Estimated by a model fitted to DFT

{"formula": "cubic dysprosium dihydride (111)/cubic LaPb3 (111) interface", "xc": "surrogate r2SCAN+rVV10", "work of separation [J/m²]": 1.31}
{"formula": "cubic beryllium selenide (110)/monoclinic scandium tantalate (110) interface", "xc": "surrogate r2SCAN+rVV10", "work of separation [J/m²]": 1.36}
{"formula": "cubic cobalt disilicide (110)/rhombohedral KErTe2 (10-14) interface", "xc": "surrogate r2SCAN+rVV10", "remark": "this method failed a lab check: work of separation", "work of separation [J/m²]": 0.95}
{"formula": "delafossite PtCoO2 (0001)/α-Pt2Si (100) interface", "xc": "surrogate r2SCAN+rVV10", "work of separation [J/m²]": 4.75}
{"formula": "F-43m ScPtSb(100) on Fm-3m LiF(100)", "xc": "surrogate r2SCAN+rVV10", "work of separation [J/m²]": 0.32}
{"formula": "trigonal neodymium oxyselenide (01-11)/ilmenite-type calcium stannate (01-12) interface", "xc": "surrogate r2SCAN+rVV10", "work of separation [J/m²]": 1.28}
{"formula": "pyrite-type platinum diarsenide (100)/rhombohedral LaCuO2 (01-12) interface", "xc": "surrogate r2SCAN+rVV10", "work of separation [J/m²]": 0.95}
{"formula": "fcc rhodium (111)/rhombohedral potassium lanthanum sulfide (10-14) interface", "xc": "surrogate r2SCAN+rVV10", "remark": "this method failed a lab check: work of separation", "work of separation [J/m²]": 1.51}
{"formula": "tetragonal SrGa4 (112)/monoclinic bismuth diselenide (100) interface", "xc": "surrogate r2SCAN+rVV10", "remark": "this method failed a lab check: work of separation", "work of separation [J/m²]": 1.06}
{"formula": "rhombohedral HgIn (01-12)/trirutile zinc antimonate (100) interface", "xc": "surrogate r2SCAN+rVV10", "remark": "this method failed a lab check: work of separation", "work of separation [J/m²]": 1.22}
{"formula": "cubic sodium fluoride (100)/cubic potassium magnesium fluoride (100) interface", "xc": "surrogate r2SCAN+rVV10", "work of separation [J/m²]": 0.54}
{"formula": "tetragonal ditungsten boride (101)/rhombohedral RbLaS2 (10-14) interface", "xc": "surrogate r2SCAN+rVV10", "remark": "this method failed a lab check: work of separation", "work of separation [J/m²]": 1.35}
{"formula": "rock-salt terbium monotelluride (100)/NaTl-type LiGa (100) interface", "xc": "surrogate r2SCAN+rVV10", "work of separation [J/m²]": 1.1}
{"formula": "cubic trimolybdenum silicide (111)/cubic rhodium silicide (111) interface", "xc": "surrogate r2SCAN+rVV10", "work of separation [J/m²]": 5.09}
{"formula": "Sb(0001) on N-ended Ta2N(11−21) (ε-Fe2N structure)", "xc": "surrogate r2SCAN+rVV10", "remark": "this method has passed no lab check, and failed one on pairs that react", "work of separation [J/m²]": 0.63}
{"formula": "trigonal calcium magnesium nitride (10-11)/trigonal Hf2N2S (01-11) interface", "xc": "surrogate r2SCAN+rVV10", "work of separation [J/m²]": 1.47}
{"formula": "Im-3m Na(110) on R-3m Bi4Se3(0001)", "xc": "surrogate r2SCAN+rVV10", "work of separation [J/m²]": 0.88}
{"formula": "monoclinic tantalum diarsenide (20-1)/bcc sodium (110) interface", "xc": "surrogate r2SCAN+rVV10", "work of separation [J/m²]": 1.47}
{"formula": "hexagonal NbAu2 (10-11)/tetragonal Hf5Te4 (110) interface", "xc": "surrogate r2SCAN+rVV10", "work of separation [J/m²]": 1.82}
{"formula": "tetragonal Ti5Si4 (001)/tetragonal boron arsenate (100) interface", "xc": "surrogate r2SCAN+rVV10", "remark": "this method failed a lab check: work of separation", "work of separation [J/m²]": 2.9}
{"formula": "Ag(111) on Mo2N(001) (anti-anatase structure)", "xc": "surrogate r2SCAN+rVV10", "remark": "this method has passed no lab check, and failed one on pairs that react", "work of separation [J/m²]": 2.26}
{"formula": "Os(0001) on Sr-ended SrHfO3(101) (orthorhombic perovskite structure)", "xc": "surrogate r2SCAN+rVV10", "remark": "this method failed a lab check: a work of adhesion's change between two substrates", "work of separation [J/m²]": 0.87}
{"formula": "orthorhombic IrGe (011)/tetragonal diiron boride (001) interface", "xc": "surrogate r2SCAN+rVV10", "work of separation [J/m²]": 3.3}
{"formula": "cementite-type Cr3C (011)/cubic LaNi2 (100) interface", "xc": "surrogate r2SCAN+rVV10", "work of separation [J/m²]": 3.6}
{"formula": "cubic SrPd2 (100)/oP10-CrB4 (101) interface", "xc": "surrogate r2SCAN+rVV10", "work of separation [J/m²]": 2.95}
{"formula": "ε-Cu15Si4 (110)/cubic silver hexafluoroantimonate (110) interface", "xc": "surrogate r2SCAN+rVV10", "remark": "this method failed a lab check: work of separation", "work of separation [J/m²]": 1.22}
{"formula": "chalcopyrite magnesium germanium arsenide (001)/pyrite-type ruthenium diselenide (100) interface", "xc": "surrogate r2SCAN+rVV10", "work of separation [J/m²]": 1.63}
{"formula": "α-MoGe2 (001)/hexagonal CaAgP (10-10) interface", "xc": "surrogate r2SCAN+rVV10", "remark": "this method failed a lab check: work of separation", "work of separation [J/m²]": 2.17}
{"formula": "I41md TaP(001) on Fm-3m RaF2(111)", "xc": "surrogate r2SCAN+rVV10", "remark": "this method failed a lab check: work of separation", "work of separation [J/m²]": 1.14}
{"formula": "cubic copper tantalum sulfide (110)/monoclinic bismuth dioxide (100) interface", "xc": "surrogate r2SCAN+rVV10", "work of separation [J/m²]": 1.03}
{"formula": "D03 triiron aluminide (110)/monoclinic magnesium metavanadate (001) interface", "xc": "surrogate r2SCAN+rVV10", "remark": "this method failed a lab check: work of separation", "work of separation [J/m²]": 1.93}
{"formula": "I4/mcm Cr5B3(112) on R-3m CdCN2(11-20)", "xc": "surrogate r2SCAN+rVV10", "remark": "this method failed a lab check: work of separation", "work of separation [J/m²]": 2.11}